Surrogate-model predictions

ML-r2SCAN+rVV10 predicts that P4/mmm FePt(001)/Fm3̄m Pb(100) has a work of separation W_sep of 2.26 J/m^2.
ML-r2SCAN+rVV10 predicts that Pm3̄m TiRu(110)/Fm3̄m KI(100) (remark: this method failed a lab check: work of separation) has a work of separation W_sep of 0.58 J/m^2.
ML-r2SCAN+rVV10 predicts that Pm3̄m TmIn₃(111)/P6₃/mmc MoS₂(0001) (remark: this method failed a lab check: work of separation) has a work of separation W_sep of 0.69 J/m^2.
ML-r2SCAN+rVV10 predicts that Im3̄m Fe(100)/F4̄3m SiGe(110) (remark: this method failed a lab check: work of separation) has a work of separation W_sep of 3.57 J/m^2.
ML-r2SCAN+rVV10 predicts that P6/mmm LaCu₂(101̄1)/Pm3̄m ScPt₃(100) has a work of separation W_sep of 3.56 J/m^2.
ML-r2SCAN+rVV10 predicts that I4̄2d AgAlSe₂(103)/Cmcm CaSO₄(001) has a work of separation W_sep of 0.49 J/m^2.
ML-r2SCAN+rVV10 gives P4/mmm NbRu(111)/R3̄m NaInSe₂(101̄4) (remark: this method failed a lab check: work of separation) a work of separation W_sep of 2.14 J/m^2.
ML-r2SCAN+rVV10 predicts that Cmcm LaRh(001) on Pmmn Ag3Sn(100) has a work of separation W_sep of 1.94 J/m^2.